Rough figures, taken from calculations and perturbed at random.

In this work, the highest transition state energy for dopant hopping for Bi migration by the vacancy mechanism in SiC (F-43m, 3C, on Si's site, paired with a vacancy of Si, charge 0, unpaired electrons: 1) (remark: The lowest form's or the saddle's largest moves, in the smaller cell and then in HSE06, add up to over 0.8 Å, so HSE06's value is less sure) at the approximate hybrid DFT (HSE06) level is about 5.13 eV.
We consider Al in place of Ga or In at the interface of In0.5Ga0.5As on InP(001) (0.72×10¹⁴ per cm²), for which the approximate DFT (r2SCAN) change in band lineup (In0.5Ga0.5As minus InP) is -0.01 eV.
The approximate r²SCAN+rVV10 with HSE06 band edges number for the valence band lineup (CuAlTe2 measured from TiS3) of the CuAlTe2(110)/TiS3(001) interface is 0.23 eV.
Checked the approximate r²SCAN+rVV10 with HSE06 band edges conduction band lineup (LiNbO2 measured from Sr3BiN) for the LiNbO2(0001)/Sr3BiN(110) interface and got about 0.6 eV.
Modelling a β-W(100)/Fe2O3(10-11) stack (remark: this method failed a lab check: work of separation) with approximate r²SCAN+rVV10, one finds that the separation work is 2.8 J m-2.
Next is Zn on Sn's site next to a vacancy of O in rutile SnO2 (P42/mnm), where approximate PBE0 puts the (+1/0) charge transition level above the VBM at about 0.86 eV.
Density functional theory with approximate hybrid DFT (HSE06) puts the migration barrier along [0 0 1] for diffusion of interstitial Mg in N2OSi2 (Cmc2_1, No. 36, orthorhombic, doubly positive) at 0.53 eV.
This section concerns Bi in place of As at the interface of In0.25Ga0.75As on GaAs(001) (1.56×10¹⁴ per cm²), whose segregation energy from bulk GaAs in approximate DFT (r2SCAN) is about -0.01 eV.
Q: What is the approximate DFT (r2SCAN) lowest obtained energy ΔE_min at 4.5 Å defect spacing and charge +1, measured from the closest-pair configuration for N-site S paired with N-site As (SN–AsN) in hexagonal GaN? A: about -0.2 eV.
Approximate DFT (r2SCAN) change in band lineup (In0.5Al0.5As minus InP) for Bi replacing As or P at the interface of In0.5Al0.5As grown on InP(001) (at a coverage of 0.72 × 10¹⁴ atoms cm⁻²): 0.0 eV.
For Be replacing Ga or In at the interface of In0.5Ga0.5P grown on GaAs(001) (at a coverage of 1.56 × 10¹⁴ atoms cm⁻²), we find the approximate DFT (r2SCAN) segregation energy from bulk In0.5Ga0.5P to be about -0.22 eV.
The short answer is that the approximate hybrid DFT (HSE06) (+1/0) charge transition level below the CBM for S-site Cl paired with S-site Cl (ClS–ClS) in 2H-MoS2 is 1.1 eV.
In the approximate DFT (r2SCAN) description of a nitrogen–gallium divacancy (VN–VGa) in wurtzite GaN (P6_3mc, No. 186), the (-1/-2) charge transition level above the VBM is 1.18 eV.
Approximate r²SCAN+rVV10 with HSE06 band edges n-type Schottky barrier height for RbHoS2(10-14) contacted by Bi(0001) (remark: this method failed a lab check: a barrier's change between two metals on one substrate; 4f levels left out): about 1.00 eV.
For the electron injection barrier shift for P substituting for Si in atomic layer 1 of the interface between amorphous Ti0.50(Si,Ge)0.50 and Si0.5Ge0.5 (site 3, coordinated by 4 Ti and 2 Si, sample 6), the approximate r²SCAN (VASP, relaxed, force limit: 0.01) value is about 0.0 eV.
For the metastable (-1/-2) charge transition level above the VBM of Hf-site Ba (BaHf) in monoclinic HfO2 (P2_1/c, No. 14), approximate PBE0 yields 1.51 eV.
In the case of Si(111) with a MoSi2 overlayer, with Sc segregation (remark: this method failed its lab check), the n-type Schottky barrier height from approximate r²SCAN with HSE06 band edges is 0.68 eV.
